Within ML-r2SCAN, GdSi2Ge6Te13(01-1) [P-1] is found to have a surface energy of 0.15 J/m².
Within ML-r2SCAN, the (10-11) face of zirconium tantalum nitride (ZrTaN3) [P6/mmm] is found to have a surface energy of 1.19 J/m².
The (111) face of Zn-Fe-Ni-Pd compound Zn2Fe6Ni5Pd2 [C2/m] was studied in ML-r2SCAN, where its surface energy equals 2.07 J/m².
The (051) surface of YAgAl [Imm2] was studied in ML-r2SCAN, where its surface energy equals 1.28 J/m².
The (001) face of potassium copper telluride (KCuTe) [P4/nmm] was studied in ML-r2SCAN+rVV10, where its surface energy equals 0.24 J/m².
The (113) surface of Zr2RhPt2 [P4/nmm] was studied in ML-r2SCAN, where its surface energy equals 1.82 J/m².
The (110) face of Y-Fe-Sn compound Y12Fe6Sn [Im-3] was studied in ML-r2SCAN, where its surface energy equals 1.12 J/m².
The (10-11) face of magnesium titanium tin nitride (Mg8TiSn7N16) [R-3m] was studied in ML-r2SCAN, where its surface energy equals 1.81 J/m².